Estimates, from a fitted model

# ML-estimated surface electron affinity [eV]; ML-estimated thermal conductivity [W/mK]; ML-estimated characteristic Debye temperature [K]
BaCu2GeO4 | 3.0 1.70 325
As2Ca2Zn | 2.3 2.11 326
GaAs0.57P0.43 | 3.9 18.1 376
CF6I3NSr | 3.7 0.78 144
monoclinic Ag2Hf4N4O4Zn (Cc) | 3.1 2.25 337
GeH6CI3N | 3.8 1.11 156
H2Se | 2.7 4.19 166
trigonal EuGeLi2Se4 (P3221) | 4.0 1.44 223